Formula  Space group  System  Theory  Remark  Result
Li3BN2 (lithium boron nitride)  P2_1/c  phosphorus replacing nitrogen (PN)  ML-r2SCAN with HSE06 band edges  further charges may be stable  (0/+) charge transition level above the VBM 0.8 eV
N1 O4 Sc4 Zr1  P4mm  -  ML-DFT-r2SCAN  -  bulk resistivity at room temperature 29 μΩ-cm
cubic ScAl3(100)/tetragonal Cu2CdGeSe4(001)  -  -  ML-r2SCAN+rVV10 with HSE06 band edges  this method failed a lab check  φ_Bn 0.1 eV
C49 ZrSi2(021)/InSe(0001) [P-6m2]  -  -  ML-r2SCAN+rVV10 with HSE06 band edges  this method failed a lab check  φ_Bn 0.1 eV
cubic CdTe(100) deposited on cubic Xe(110)  -  -  ML-r2SCAN+rVV10 with HSE06 band edges  -  valence band offset E_v(CdTe) − E_v(Xe) 3.0 eV
a-Y21.4La17.7Si2.1O51.2N7.7  -  -  ML-r2SCAN+rVV10  a learned potential made the glass  per-atom formation energy -3.4 eV per atom
C3 N1 Pb6 Ti6 V2  P-31c  -  ML-DFT-r2SCAN  -  E_form -0.6 eV per atom
(010)-oriented Co1 Fe1 Li4 Ni1 S6 surface  F222  -  ML-DFT-r2SCAN  -  r2SCAN-calculated adsorption energy E_ads for NH3 -1.0 eV